Q: What does ML-r²SCAN+rVV10 and HSE06 give for ZnIrAlSe4 (I-4)?
A: The C11 is 99 GPa.

Task: estimate the ML-r²SCAN result for Y6SiBi8Rh7 (Pm-3).
Answer: C11 155 GPa

Q: What does ML-r²SCAN+rVV10 give for Zn30Ga4Cu3AsS40 (I-4)?
A: The C11 is 113 GPa.

Task: estimate the ML-r²SCAN result for Cr3Ti3B4 (Amm2).
Answer: C11 497 GPa

Task: estimate the ML-r²SCAN+rVV10 result for C14H10Cl4Ca2N8 (P21/c).
Answer: C11 31 GPa

Q: What does ML-r²SCAN give for Gd2TiO5 (P21/c)?
A: The C11 is 177 GPa.

Task: estimate the ML-r²SCAN result for Ba3Ta16O23 (Cmmm).
Answer: C11 417 GPa

Task: estimate the ML-r²SCAN result for AgBCl4 (Pnma).
Answer: C11 25 GPa

Q: What does ML-r²SCAN give for Sc3Cu3GeP2 (P-62m)?
A: The C11 is 222 GPa.

Task: estimate the ML-r²SCAN result for SrBe2Si2O7 (Pnma).
Answer: C11 196 GPa

Task: estimate the ML-r²SCAN+rVV10 result for Mo2H3CuN4 (P21/c).
Answer: C11 232 GPa

Task: estimate the ML-r²SCAN result for Bi2Te6As7 (C2/m).
Answer: C11 65 GPa

Q: What does ML-r²SCAN give for Mg14Ti2Ga2FeSnGe (Pm)?
A: The C11 is 99 GPa.

Q: What does ML-r²SCAN give for Al2InCo3B3 (P21/c)?
A: The C11 is 324 GPa.

Q: What does ML-r²SCAN give for V2Ag13Pt2W2 (P4/mmm)?
A: The C11 is 194 GPa.

Task: estimate the ML-r²SCAN result for V2Ni3RhSn4 (P-4m2).
Answer: C11 180 GPa